Estimated by a model fitted to DFT

Fm-3m ScB12(111) on Pm-3m Fe4N(111) by ML-predicted r2SCAN+rVV10 -> work of interfacial separation 6.23 J m-2
Au (111)/wolframite-structured MgWO4 (−111) by ML-predicted r2SCAN+rVV10 (remark: this method failed a lab check: a work of adhesion's change between two substrates) -> work of separation (WoS) 0.5 J m-2